Provenance: each value below was estimated by a machine-learned model emulating the named method, and none was calculated or measured. Some random noise has been added.

For the binding energy (cost of moving the two defects far apart, all species neutral) for a complex of a single As atom replacing O and a single C interstitial at nearest-neighbour separation in Cu2O, the surrogate HSE06 value is about 1.1 eV.
The surrogate r2SCAN+rVV10 work of separation (relaxed, with the impurity staying on whichever surface gives the lower energy) for the Rh(111)/La2SiO5(100) (X1 oxyorthosilicate structure) interface with an amount of H equivalent to 0.82 ML (remark: this method failed a lab check: a work of adhesion's change between two substrates) is 1.06 J/m².
The segregation energy per atom (most stable interface position minus a position inside the semiconductor) obtained with surrogate r2SCAN for an interstitial N atom in the interfacial region of amorphous Ba0.8La0.2O1.1/Si(001) (remark: an idealized interface; a learned potential made the glass) is -3.5 eV.
For reference, the surrogate HSE06 binding energy (cost of moving the two defects far apart, all species neutral) for interstitial Cr and Bi on the Ga sublattice side by side in InGaAs2 is 0.6 eV.
According to surrogate HSE06, the binding energy (cost of moving the two defects far apart, all species neutral) for the nearest-neighbour configuration of a substitutional Sn atom and one Au atom in an interstitial position in Ge equals 0.7 eV.
For the Bi_C substitutional defect directly beside the O_i defect in 3C-SiC, the surrogate HSE06 neutral-state binding energy is 1.6 eV.
If you need the binding energy for interstitial Ru with substitutional Fe on the Ce site as its nearest neighbour in fluorite CeO2 (remark: all defects neutral), surrogate HSE06 gives 3.8 eV.
